Estimated by a model fitted to DFT

Compound; Functional; Remark; Work of separation per unit area [J m⁻²]
orthorhombic Y₄C₅(100)/rhombohedral LaCuO₂(011̄2); ML-r²SCAN+rVV10; this method failed a lab check: work of separation; 1.3